Formula, Symmetry, System, Theory, Result
cesium iridium silver hydride (Cs₂IrAgH₆), #164, -, ML-r2SCAN, E_form -0.32 eV/atom
barium bismuth indium oxide (Ba₄BiInO₈), #65, "neutral missing Ba atom, Ba-rich chemical potentials", ML-r2SCAN, E_f 8.50 eV